# ML estimates for materials that may not exist

Compound; Space group; Case; Theory; Remark; Result
monoclinic tantalum niobium boride TaNb4B4; #12; -; ML-r²SCAN; -; estimated band gap 0.00 eV
triclinic thallium tantalum oxide TlTaO3; #2; neutral Tl monovacancy (V_Tl), in the thallium-rich limit; ML-r²SCAN; -; formation energy 2.31 eV
a-Si-P-Sr-O (cation ratio Si:P:Sr = 44:33:23); -; -; ML-r²SCAN+rVV10; a learned potential made the glass; density 2.91 g/cm³
rhombohedral sodium barium bismuth oxide NaBa3BiO6; #167; -; ML-HSE; -; estimated band gap 3.48 eV
MgTa2O6; C2/m; Ta vacancy; ML-r²SCAN with HSE06 band edges; further charges may be stable; transition level above valence band (0/-1) 1.93 eV
Nb5N6(0001) [P63/mcm] contact on SnNb2O6(001) [C2/c]; -; -; ML-r²SCAN+rVV10 with HSE06 band edges; this method failed a lab check; electron barrier 0.29 eV
Cr3Pd7; C2/m; -; ML-r²SCAN; -; estimated band gap 0.00 eV
a-Ta18.6Al16.5O51.9N13; -; -; ML-r²SCAN; a learned potential made the glass; static dielectric constant 15.2
amorphous SiO2 with a largely disordered PtTl overlayer; -; -; ML-r²SCAN; a learned potential made the glass; unrelaxed work of separation 0.17 J/m²
triclinic CuMn2(PO4)2; #2; -; ML-r²SCAN+U and HSE06; -; static dielectric constant 7.1
orthorhombic CaMg4Ir intermetallic; #63; -; ML-r²SCAN; -; plasma frequency 4.29 eV
monoclinic ZnCO3·5H2O; #14; -; ML-r²SCAN+rVV10; -; shear modulus 15.2 GPa
C14H16N8O4Pt; P-1; -; ML-r²SCAN+rVV10; -; estimated band gap 2.39 eV
orthorhombic Sr2Pd intermetallic; #62; (001) surface; ML-r²SCAN; -; surface energy 0.45 J/m²
Ca; P63/mmc; dilute Mn solute; ML-r²SCAN+rVV10; -; heat of solution from its element 0.72 eV
junction between β-Ga1.5Al0.5O3 and β-In0.25Al0.75GaO3, (010) orientation, at the in-plane lattice constant of β-Al0.25Ga1.75O3; -; -; an ML model of a dielectric-dependent hybrid with spin–orbit coupling; this method failed a lab check; electron barrier from the first layer into the second 0.02 eV